The numbers that follow are not calculations or measurements: all are machine-learned estimates of what the specified method would give. Some random noise has been added.

According to ML-estimated r2SCAN, the segregation energy per atom (most stable interface position minus a position inside the semiconductor) for the Li_i defect where HfGe2 meets Si(001) (remark: an idealized interface) equals -0.7 eV.
Based on ML-estimated r2SCAN, the best-site segregation energy (interface minus semiconductor interior) for an extra Zr atom between lattice sites at the interface that SiGe(001) forms with Bi (remark: an idealized interface) is estimated at -1.60 eV.
When one Zn atom in an interstitial position at the Sr5Ge3/Si(110) interface (remark: an idealized interface) is treated with ML-estimated r2SCAN, the segregation energy is -2.2 eV.
The table lists the ML-estimated r2SCAN interface segregation energy for an extra Mo atom between lattice sites at the interface that Si(001) forms with amorphous Lu0.8Ti0.2O1.6 (remark: an idealized interface; a learned potential made the glass) as about 0.1 eV.
The value we adopt for the ML-estimated r2SCAN interface segregation energy of one C atom in place of a host Si atom at the interface that Si(110) forms with ZrW2 (relaxed from COD 1540828) (remark: an idealized interface) is -0.84 eV.
